{"compound": "FrBaSbO3", "space_group": "P213", "method": "ML-DFT-r2SCAN", "modulus of rigidity [GPa]": 10.3}
{"compound": "monoclinic BiSe2 (100)/rhombohedral ZnTiO3 (0001)", "method": "ML-r²SCAN+rVV10 with HSE06 band edges", "Ev(BiSe2) - Ev(ZnTiO3) [eV]": 1.91}
{"compound": "N", "space_group": "Fd-3m", "system": "nitrogen self-interstitial (N_i)", "method": "ML-DFT-r2SCAN", "remark": "further charges may be stable", "(-1/0) CTL above the VBM [eV]": 4.34}
{"compound": "Li2Ni6RhH9", "space_group": "P-31m", "method": "ML-DFT-r2SCAN", "K0 [GPa]": 148}
{"compound": "ZnHgTe2", "space_group": "Pmn2_1", "system": "zinc on the tellurium site (ZnTe)", "method": "ML-DD-RSH-CAM", "remark": "further charges may be stable", "(0/+1) CTL above the VBM [eV]": 0.65}
{"compound": "Nb3Au2In4", "space_group": "C2/m", "method": "ML-DFT-r2SCAN", "unscreened plasma frequency [eV]": 2.86}
{"compound": "C18H12N6", "space_group": "P-1", "method": "ML-r²SCAN+rVV10", "ΔEf [eV atom⁻¹]": 0.11}
{"compound": "N2Ni3ZnIn4", "space_group": "P1", "method": "ML-DFT-r2SCAN", "unscreened plasma frequency [eV]": 3.32}
{"compound": "hexagonal Sc5Ge3 (10-10)/fcc Cu (110), coincidence cell 4", "method": "ML-r²SCAN+rVV10", "remark": "this method failed a lab check", "work of separation W_sep [J/m^2]": 3.19}
{"compound": "largely disordered AgPb on amorphous ZrO2", "method": "ML-DFT-r2SCAN", "remark": "a learned potential made the glass", "rigid work of separation [J/m^2]": 0.32}
{"compound": "Cmcm CrB(010) on P4/nmm LaOCl(001)", "method": "ML-r²SCAN+rVV10 with HSE06 band edges", "remark": "this method failed a lab check", "n-SBH [eV]": 1.42}
{"compound": "RaCa3O4", "space_group": "C2/m", "system": "(31-1) surface", "method": "ML-DFT-r2SCAN", "ionisation energy [eV]": 3.61}
{"compound": "bilayer WCu2Te4", "method": "ML-r²SCAN+rVV10", "remark": "this method failed a lab check", "ideal work of separation [J/m^2]": 0.338}
{"compound": "cubic BeS (110)/cubic AlP (100), coincidence cell 2", "method": "ML-r²SCAN+rVV10 with HSE06 band edges", "Ev(BeS) - Ev(AlP) [eV]": -1.11}
{"compound": "ZrRhAl(10-10) slab", "space_group": "P-62c", "method": "ML-DFT-r2SCAN", "electron work function [eV]": 3.83}
{"compound": "Ru2NbMo2", "space_group": "I4/mmm", "system": "(110) surface", "method": "an ML model of the study of adsorption in HSE06 (starting from r²SCAN's structures)", "oxygen adsorption energy calculated with the HSE06 hybrid functional [eV]": -1.67}
{"compound": "C3H4EuN4O3(010) slab", "space_group": "P2_1/c", "method": "ML-r²SCAN+rVV10", "E_surf [J/m^2]": 0.40}
{"compound": "AcMg3N3", "space_group": "P6_3/mmc", "method": "ML-DFT-r2SCAN", "remark": "without LO-TO splitting", "top zone-centre optical mode [1/cm]": 631}
{"compound": "Ca2PdHfO6", "space_group": "P2_1/c", "method": "ML-r²SCAN+U and HSE06", "low-frequency dielectric constant": 19.7}
{"compound": "a-Si0.82La0.18O1.637N0.182", "method": "ML-DFT-r2SCAN", "remark": "a learned potential made the glass", "per-atom formation energy [eV atom⁻¹]": -2.84}
{"compound": "LaNi9Ge4", "space_group": "I4/mcm", "system": "(101) surface", "method": "ML-DFT-r2SCAN", "E_surf [J/m^2]": 1.69}
{"compound": "GeAsSe", "space_group": "C2/m", "system": "F on Se's site, in the growth that favours it most", "method": "ML-r²SCAN+rVV10 with HSE06 band edges", "remark": "further charges may be stable", "ΔHf (EF = E_VBM + Eg/2) [eV]": 1.19}
{"compound": "Hf3ZrS8", "space_group": "R-3m", "system": "phosphorus substitutional on sulfur (PS)", "method": "ML-DFT-HSE06", "remark": "further charges may be stable", "(0/+1) CTL above the VBM [eV]": 0.50}
{"compound": "Sc6V3Ge3B8(102) slab", "space_group": "Pm", "method": "ML-DFT-r2SCAN", "E_surf [J/m^2]": 2.10}